K2NaInBr6 [#225]
functional: ML-DFT (r2SCAN)
compression modulus: 19.8 GPa

Y2RuAl4Ge2 [I4/mmm]
functional: ML-DFT (r2SCAN)
compression modulus: 97 GPa

Ba3MgPtO6 [#167]
functional: ML-DFT (r2SCAN)
compression modulus: 105 GPa

BiGaSbO6 [#163]
functional: ML-DFT (r2SCAN)
compression modulus: 157 GPa

BaNi6As2 [#123]
functional: ML-DFT (r2SCAN)
compression modulus: 89 GPa

NaSnBi [#186]
functional: ML-DFT (r2SCAN)
compression modulus: 26.3 GPa

Ru2Ir [#63]
functional: ML-DFT (r2SCAN)
compression modulus: 355 GPa

LaFe3HOF9 [P2/m]
functional: ML-DFT (r2SCAN)
compression modulus: 91 GPa

SrY3Te3I2 [#156]
functional: ML-r2SCAN+rVV10
compression modulus: 29.8 GPa

Ti3As3Pt3W2Se15 [#63]
functional: ML-r2SCAN+rVV10
compression modulus: 53 GPa

Mn3Ga3Fe8CoO22 [#146]
functional: ML-r2SCAN+U
compression modulus: 203 GPa

Ba2HfMg2TiRu3 [#156]
functional: ML-DFT (r2SCAN)
compression modulus: 45.0 GPa

Na2MgCl2F2 [#5]
functional: ML-r2SCAN+rVV10
compression modulus: 40.6 GPa

Ba4LuGa2Sn10Ir5 [#25]
functional: ML-DFT (r2SCAN)
compression modulus: 75 GPa

InTi2S4 [P3m1]
functional: ML-DFT (r2SCAN)
compression modulus: 33.0 GPa

Hf2TiNbN [#123]
functional: ML-DFT (PBEsol)
compression modulus: 177 GPa

NaSCN·2H2O [#15]
functional: ML-r2SCAN+rVV10
compression modulus: 19.6 GPa

SrIr2Al5 [#71]
functional: ML-DFT (r2SCAN)
compression modulus: 79 GPa

Ta2ZnCr2GaC2 [#194]
functional: ML-DFT (PBEsol)
compression modulus: 198 GPa

Ag4Hf3S8 [#198]
functional: ML-DFT (r2SCAN)
compression modulus: 65 GPa

Sc2Hf2BiAs [#107]
functional: ML-DFT (r2SCAN)
compression modulus: 93 GPa

CdLa(O2)2F [#8]
functional: ML-DFT (r2SCAN)
compression modulus: 90 GPa

LaCuGa3 [I4mm]
functional: ML-DFT (r2SCAN)
compression modulus: 86 GPa

tin(II) hydrogen phosphate (SnHPO4) [#14]
functional: ML-DFT (r2SCAN)
compression modulus: 27.7 GPa

Sr2TaCr3MoO12 [#87]
functional: ML-r2SCAN+U
compression modulus: 143 GPa

ordered Zr7.5Ti2.5Sb3Au3 [#5]
functional: ML-DFT (r2SCAN)
compression modulus: 126 GPa

PrSi2Ru2W2 [#9]
functional: ML-DFT (r2SCAN)
compression modulus: 194 GPa

BeGeSe3 [#20]
functional: ML-r2SCAN+rVV10
compression modulus: 43.4 GPa

ZnAl4S7 [Pmn21]
functional: ML-r2SCAN+rVV10
compression modulus: 31.0 GPa

Sc5Ni2Ru [#140]
functional: ML-DFT (r2SCAN)
compression modulus: 93 GPa

TaB16Os7Ru8 [#129]
functional: ML-DFT (r2SCAN)
compression modulus: 344 GPa

K12Rb8Ir2Ru3O20 [#4]
functional: ML-DFT (r2SCAN)
compression modulus: 34.0 GPa